# Learned estimates of DFT results for known or invented materials (not calculations)

Calculations on a (10-10)-oriented Ga16Zn7BaO32 surface [P3m1, trigonal] with ML-r²SCAN yield an ionization energy of 6.04 eV. Calculations on a (010)-oriented GaUF5 surface [P212121, orthorhombic] with ML-r²SCAN yield an ionization energy of 5.30 eV. With ML-r²SCAN+rVV10, we obtain for the (001) surface of HfO3 [P21/m] an ionization energy of 7.88 eV. With ML-r²SCAN, we obtain for a (21-34)-oriented surface of carbon dioxide (CO2) [R3m, rhombohedral] an ionization energy of 9.07 eV. Calculations on a (12-32)-oriented surface of germanium(IV) sulfate (Ge(SO4)2) [R3, rhombohedral] with ML-r²SCAN yield an ionization energy of 8.92 eV. With ML-r²SCAN+U+rVV10, we obtain for a (105)-oriented Co2BaO4 surface [I41/amd, tetragonal] an ionization energy of 4.15 eV. With ML-r²SCAN+rVV10, we obtain for a (11-2)-oriented BaN2P surface [C2/m, monoclinic] an ionization energy of 3.33 eV. Calculations on a (010)-oriented AlZn2AsTe2 surface [Imm2, orthorhombic] with ML-r²SCAN+rVV10 yield an ionization energy of 5.26 eV. Calculations on a (01-12)-oriented surface of bismuth oxide (Bi2O3) [R-3c, rhombohedral] with ML-r²SCAN yield an ionization energy of 4.74 eV. Calculations on a (111)-oriented Tl6Mg3H7Br3O8 surface [P-1, triclinic] with ML-r²SCAN yield an ionization energy of 5.55 eV. Calculations on the (001) surface of ZnTl2S4 [P21] with ML-r²SCAN yield an ionization energy of 5.78 eV. Calculations on the (100) surface of Be2NiIn2GeO8 [Pmc21] with ML-r²SCAN+U yield an ionization energy of 6.15 eV.